hexagonal Th$_4$FeCu$_5$O$_{17}$ (space group P6mm, No. 183) was studied in ML-r2SCAN+U, where its bulk modulus equals 173 GPa.
Within ML-r2SCAN meta-GGA, hexagonal Ti$_{10}$Fe$_{12}$Ni$_3$Ir$_{15}$Au$_2$ (space group P6$_3$mc, No. 186) is found to have a bulk modulus of 224 GPa.
tetragonal Au$_2$PdH$_2$ (space group I4/mmm, No. 139) was studied in ML-r2SCAN meta-GGA, where its bulk modulus equals 129 GPa.
ScNb4B6P2 (space group P-6m2) was studied in ML-r2SCAN meta-GGA, where its bulk modulus equals 238 GPa.